Machine-learning estimates, not calculations

cubic In2O3, oxygen–beryllium defect pair (O_In–Be_In) by estimated hybrid DFT (HSE06) (remark: shallow levels aren't counted) → transition level ε(3+/2+) measured from the VBM 0.46 eV
4H-silicon carbide, complex of germanium replacing silicon and manganese replacing carbon by surrogate hybrid DFT (HSE06) (remark: shallow levels aren't counted) → transition level ε(+/0) measured from the VBM 1.6 eV